At the ML-r2SCAN+rVV10 level, P4/mmm MnPt(110) on C2/m CoGe(001), fit 3 (remark: this method failed a lab check) shows a W<sub>sep</sub> of 3.72 J m⁻².

At the ML-r2SCAN+rVV10 level, the (12-3) MgZn<sub>7</sub>Te<sub>8</sub>O<sub>32</sub> surface in C2, No. 5 shows a valence band maximum below the vacuum level of 7.46 eV.